Machine-learning estimates, not calculations

{"formula": "tetragonal MoSi2(001)/trigonal HfSe2(0001)", "xc": "ML-r²SCAN+rVV10", "remark": "this method failed a lab check: work of separation", "work of separation [J/m²]": 0.6}
{"formula": "cubic HfW2(100)/hexagonal PtSb(10-10)", "xc": "ML-r²SCAN+rVV10", "work of separation [J/m²]": 3.6}
{"formula": "monoclinic InTaO4(010)/cubic ZrO2(110)", "xc": "ML-r²SCAN+rVV10", "work of separation [J/m²]": 1.8}
{"formula": "I4/mmm TaNi2(110) on Cmmm Ta5B6(010)", "xc": "ML-r²SCAN+rVV10", "work of separation [J/m²]": 6.1}
{"formula": "Fm-3m NdSe(100) on I-43d Y2C3(100)", "xc": "ML-r²SCAN+rVV10", "work of separation [J/m²]": 1.3}
{"formula": "Ta(110)/V-terminated SrVO3(001) interface", "xc": "ML-r²SCAN+rVV10", "remark": "this method has passed no lab check, and failed one on pairs that react", "work of separation [J/m²]": 3.6}
{"formula": "tetragonal V8N(100)/cubic In2O3(110)", "xc": "ML-r²SCAN+rVV10", "remark": "this method failed a lab check: work of separation", "work of separation [J/m²]": 4}
{"formula": "fcc Ag(110)/hexagonal CdSe(10-10)", "xc": "ML-r²SCAN+rVV10", "remark": "this method failed a lab check: work of separation", "work of separation [J/m²]": 1}
{"formula": "Pnma Sb2S3(101) on I41/a BaMoO4(112)", "xc": "ML-r²SCAN+rVV10", "work of separation [J/m²]": 0.4}
{"formula": "tetragonal BaNb7O9(001)/cubic PbS(100)", "xc": "ML-r²SCAN+rVV10", "remark": "this method failed a lab check: work of separation", "work of separation [J/m²]": 1.2}
{"formula": "hexagonal Nb2AlC(0001)/cubic Sr3SnO(100)", "xc": "ML-r²SCAN+rVV10", "work of separation [J/m²]": 2.3}
{"formula": "cubic LaNi2(100)/trigonal Ge2Sb2Te5(0001)", "xc": "ML-r²SCAN+rVV10", "remark": "this method failed a lab check: work of separation", "work of separation [J/m²]": 2.3}
{"formula": "P6/mmm TiB2(0001) on I-42m Zr3GeO8(001)", "xc": "ML-r²SCAN+rVV10", "remark": "this method failed a lab check: work of separation", "work of separation [J/m²]": 4.6}
{"formula": "tetragonal MoO2(101)/tetragonal Mo2B(211)", "xc": "ML-r²SCAN+rVV10", "work of separation [J/m²]": 3.5}
{"formula": "cubic Ir3Ge7(100)/tetragonal TmOI(001)", "xc": "ML-r²SCAN+rVV10", "remark": "this method failed a lab check: work of separation", "work of separation [J/m²]": 0.4}
{"formula": "MAX-phase Ti2AlN(0001)/hexagonal Li3As(10-10)", "xc": "ML-r²SCAN+rVV10", "remark": "this method failed a lab check: work of separation", "work of separation [J/m²]": 1.8}